# Machine-learning estimates for known or invented materials (not calculations)

compound & space group & theory & K_0 [GPa] \\
\hline
Sc4CO2N & I4/mmm & ML-r²SCAN+U & 191 \\